# Output of a DFT surrogate for materials that may not exist

[ML-DFT-r2SCAN] glassy Ge–As–Te–Se (17 at.% Ge, 11 at.% As, 21 at.% Te and 51 at.% Se) (remark: a learned potential made the glass): static k value = 12
[ML-DFT-r2SCAN] glassy BaZrOx (Ba:Zr = 58:42) (remark: a learned potential made the glass): static k value = 17
[ML-DFT-r2SCAN] amorphous Ti51Ga49 oxynitride with 18% N (remark: a learned potential made the glass): static k value = 21
[ML-DFT-r2SCAN] glassy Al-Ca-Si-O-N (cation ratio Al:Ca:Si = 62:33:5, N/(N+O) = 0.5) (remark: a learned potential made the glass): static k value = 11
[ML-DFT-r2SCAN] amorphous Ti68Zr25Nb7 oxide (remark: a learned potential made the glass): static k value = 29
[ML-DFT-r2SCAN] amorphous Sb35Hf27Se38 (remark: a learned potential made the glass): static k value = 26
[ML-DFT-r2SCAN] amorphous Mg55Hf45 oxynitride with 62% N (remark: a learned potential made the glass): static k value = 18
[ML-DFT-r2SCAN] glassy AlZrHfYOx (Al:Zr:Hf:Y = 70:16:10:4) (remark: a learned potential made the glass): static k value = 12
[ML-DFT-r2SCAN] glassy Si-Al-O-N (cation ratio Si:Al = 70:30, N/(N+O) = 0.46) (remark: a learned potential made the glass): static k value = 7.3
[ML-DFT-r2SCAN] amorphous Si44Mg34C22 oxide (remark: a learned potential made the glass): static k value = 5.8
[ML-DFT-r2SCAN] glassy B-Al-Zr-O-N (cation ratio B:Al:Zr = 70:21:9, N/(N+O) = 0.22) (remark: a learned potential made the glass): static k value = 6.1
[ML-DFT-r2SCAN] glassy lanthanum potassium oxide (K/(La+K) = 0.03) (remark: a learned potential made the glass): static k value = 26
[ML-DFT-r2SCAN] glassy tungsten zinc oxide (Zn/(W+Zn) = 0.23) (remark: a learned potential made the glass): static k value = 11
[ML-DFT-r2SCAN] glassy Si-Ta-Y-O-N (cation ratio Si:Ta:Y = 38:31:31, N/(N+O) = 0.2) (remark: a learned potential made the glass): static k value = 14
[ML-DFT-r2SCAN] amorphous Mg59Al32B9 oxide (remark: a learned potential made the glass): static k value = 9
[ML-DFT-r2SCAN] glassy ZnSiInAlOx (Zn:Si:In:Al = 68:13:11:8) (remark: a learned potential made the glass): static k value = 11